Machine-learning estimates, not calculations

According to estimated r2SCAN, vacancy-mediated N diffusion in HfO2 [Pca21] (polar orthorhombic, on O's site, paired with a vacancy of O, charge -1) has a rate-limiting migration barrier of 2.88 eV.